Estimates from a network trained on simulations for possibly hypothetical materials.

Compound, Symmetry, Method, Predicted band gap [eV]
Sr₈GaZn₂, C2/m, ML-r2SCAN, 0.00